Approximate values from a learned model

crystal & theory & remark & Φ_Bn [eV] \\
\hline
Pm-3m TaIr3(110) on P-1 HfZrO4(001) [baddeleyite (001)] & ML-r2SCAN+rVV10 with HSE06 band edges & this method failed a lab check & 1.64 \\
AlN(11-20) covered by LaPb3(100) & ML-r2SCAN+rVV10 with HSE06 band edges & this method failed a lab check & 2.60 \\
Ag2GeO3(011) covered by Hf2S(0001) & ML-r2SCAN+rVV10 with HSE06 band edges & this method failed a lab check & -0.14 \\
P4/mmm MnGa(001) on I-42d AgGaS2(103) & ML-r2SCAN+rVV10 with HSE06 band edges & this method failed a lab check & 0.91 \\
YNiBi(110) covered by VNi3(001) & ML-r2SCAN+rVV10 with HSE06 band edges & this method failed a lab check & 0.16 \\
Fm-3m Au(111) on C2/c Y2SiO5(10-1) & ML-r2SCAN+rVV10 with HSE06 band edges & this method failed a lab check & 3.32 \\
KNiF3(110) covered by YCu5(11-21) & ML-r2SCAN+rVV10 with HSE06 band edges & this method failed a lab check & 2.03 \\
Fm-3m PtIn2(110) on Fm-3m LiF(100) & ML-r2SCAN+rVV10 with HSE06 band edges & this method failed a lab check & 5.58 \\